These calculated values have been blurred a little, so none is exact.

Approximate hybrid DFT (HSE06) puts the charge-state transition level (+1/0) referenced to the VBM for interstitial hydrogen neighboring a substitutional chlorine impurity at the oxygen site in cuprite copper(I) oxide at 0.57 eV.
Evaluating the metastable charge-state transition level (+2/+1) under the CBM for a substitutional chlorine impurity at the selenium site neighboring a substitutional chlorine impurity at the selenium site in zinc-blende ZnSe with approximate hybrid DFT (HSE06) gives -0.4 eV.
Approximate hybrid DFT (HSE06) | a substitutional zinc impurity at the gallium site neighboring a substitutional zinc impurity at the gallium site in zinc-blende gallium(III) arsenide (F-43m) | pairing energy (positive means attraction) for Fermi level at the conduction band minimum | about -0.29 eV
As for an oxygen vacancy defect neighboring a substitutional sulfur impurity at the oxygen site in monoclinic hafnia (P2_1/c) (remark: a level of S_O–v_O may be missing), the charge-state transition level (+2/+1) referenced to the VBM with approximate DFT (r2SCAN) comes out at about 3.2 eV.
The approximate hybrid DFT (HSE06) number for the pairing energy (positive means attraction) for Fermi level in the middle of the gap of a substitutional zinc impurity at the gallium site neighboring a substitutional fluorine impurity at the nitrogen site in wurtzite gallium(III) nitride is about 1.32 eV.
For a substitutional phosphorus impurity at the silicon site neighboring a substitutional phosphorus impurity at the silicon site in disilicon dinitride oxide (Si2N2O) (Cmc2_1) (remark: some electrons of P_Si–P_Si(-4) may be the host's own; P_Si–P_Si(-4) may not be converged), we find the approximate PBE0 charge-state transition level (-2/-4) referenced to the VBM to be about 6.98 eV.
As for magnesium interstitial migration in 4H-silicon carbide (charge state +2), the energy barrier for migration within the (0 0 1) plane with approximate hybrid DFT (HSE06) comes out at 2.1 eV.
Approximate DFT (r2SCAN) predicts the intergranular segregation free energy for a solid solution of manganese in silver at a temperature of 450 K to be 0.04 eV.
With approximate DFT (r2SCAN), the segregation energy at the most favourable site for a solid solution of tin in titanium at a temperature of 600 K is -0.32 eV.
Within the approximate r2SCAN+rVV10 with HSE06 band edges approximation, the ΔEc (Ca2Ge relative to Ca4Bi2O) for the orthorhombic dicalcium germanide (100)/anti-Ruddlesden–Popper Ca4Bi2O(001) heterojunction takes the value about -1.0 eV.
With the approximate hybrid DFT (HSE06) functional, the E_mig for 3D diffusion for germanium interstitial migration in anatase titania (charge state +4) works out to about 1.89 eV.
Turning to a substitutional nitrogen impurity at the oxygen site neighboring a substitutional magnesium impurity at the hafnium site in monoclinic hafnia (P2_1/c), the approximate hybrid DFT (HSE06) pairing energy (positive means attraction) for neutral pair from neutral constituents amounts to about 2.84 eV.
With the approximate DFT (r2SCAN) functional, the maximum saddle-point energy of jumps in which the solute moves for Be migration by the vacancy mechanism in CdTe (F-43m, zinc-blende, on Cd's site, paired with a vacancy of Cd, charge -2) (remark: The lowest form's or the saddle's largest moves, in the smaller cell and then in HSE06, add up to over 0.8 Å, so HSE06's value is less sure) works out to 1.9 eV.
[approximate hybrid DFT (HSE06)] The pairing energy (positive means attraction) for Al_Si^-1 + C_Si^0 ⇌ (Al_Si–C_Si)^-1 for a substitutional carbon impurity at the silicon site neighboring a substitutional aluminum impurity at the silicon site in β-silicon nitride is 0.0 eV.
Our approximate DFT (r2SCAN) estimate of the migration barrier ΔEm in all three dimensions (upper limit) for migration of the Zr_Ge–Vac_Ge pair in rutile germania (charge state -4) is about 3.6 eV.
The approximate r2SCAN with HSE06 band edges Schottky barrier Φp for VNi2 on H-terminated diamond(111) (remark: this method failed its lab check) is about 0.94 eV.
